1. Cs₂RbYbCl₆ (Fm-3m): ML-r²SCAN+rVV10 shifted to the HSE06 gap estimated onset energy in excess of the band gap E_g 0.08 eV
2. PbNi₂GeO₆ (R3): ML-r²SCAN+U shifted to the HSE06 gap estimated onset energy in excess of the band gap E_g 0.47 eV
3. Cs3AcU2O9 (P-3m1): ML-r²SCAN shifted to the HSE06 gap + SOC estimated onset energy in excess of the band gap E_g 0.48 eV
4. K2Sn2Se5 (P2/m): ML-r²SCAN+rVV10 shifted to the HSE06 gap estimated onset energy in excess of the band gap E_g 0.22 eV
5. Ag₅BiSe₄ (C2/m): ML-r²SCAN shifted to the HSE06 gap + SOC estimated onset energy in excess of the band gap E_g 0.31 eV
6. Na₇Sn₂PbF₁₉ (C2/m): ML-r²SCAN shifted to the HSE06 gap estimated onset energy in excess of the band gap E_g 0.25 eV
7. Tl2RaTe2 (R-3m): ML-r²SCAN+rVV10 shifted to the HSE06 gap estimated onset energy in excess of the band gap E_g 0.34 eV
8. C8H10I3PTi (P-1): ML-r²SCAN+rVV10 shifted to the HSE06 gap estimated onset energy in excess of the band gap E_g 0.05 eV
9. TaCu₂AsO₇ (I4₁/a): ML-r²SCAN+U shifted to the HSE06 gap estimated onset energy in excess of the band gap E_g 0.08 eV
10. BaLu2PtO5 (P4/mbm): ML-r²SCAN shifted to the HSE06 gap estimated onset energy in excess of the band gap E_g 0.25 eV
11. AcErO₃ (Pnma): ML-r²SCAN shifted to the HSE06 gap (remark: 4f levels left out) estimated onset energy in excess of the band gap E_g 0.14 eV
12. Ge₃CoH₅ (C2): ML-r²SCAN shifted to the HSE06 gap estimated onset energy in excess of the band gap E_g 0.30 eV
13. Ca2Al2O5 (P212121): ML-r²SCAN shifted to the HSE06 gap estimated onset energy in excess of the band gap E_g 0.36 eV
14. BaLaY3Si3O13 (R3): ML-r²SCAN shifted to the HSE06 gap estimated onset energy in excess of the band gap E_g 0.09 eV
15. Tl2Sn(AsO4)2 (P-3): ML-r²SCAN shifted to the HSE06 gap estimated onset energy in excess of the band gap E_g 0.25 eV
16. LiAgYCl₅ (C2/c): ML-r²SCAN shifted to the HSE06 gap + SOC estimated onset energy in excess of the band gap E_g 0.21 eV